Estimated by a model fitted to DFT

Formula, System, Method, Binding energy (positive if they attract) (Al_Hf(-1) + Lu_Hf(-1) → Al_Hf–Lu_Hf(-2)) [eV]
monoclinic HfO2, Al_Hf-Lu_Hf complex, ML-estimated HSE06, -0.01